{"formula": "amorphous Si0.7Y0.3O1.85 on Si", "xc": "ML-r2SCAN with hybrid band edges", "remark": "a learned potential made the glass; this method failed a lab check", "electron barrier height [eV]": 2.38}
{"formula": "a-Ga0.8P0.2O1.7 on top of Ge7Sn", "xc": "ML-r2SCAN with hybrid band edges", "remark": "a learned potential made the glass; this method failed a lab check", "electron barrier height [eV]": 1.55}
{"formula": "a-B0.8Nb0.2O1.7 on top of GaN", "xc": "ML-r2SCAN with hybrid band edges", "remark": "a learned potential made the glass; this method failed a lab check", "electron barrier height [eV]": 2.03}
{"formula": "a-Dy0.9Si0.1O1.55 on top of InAs", "xc": "ML-r2SCAN with hybrid band edges", "remark": "a learned potential made the glass; this method failed a lab check; 4f levels left out", "electron barrier height [eV]": 3.28}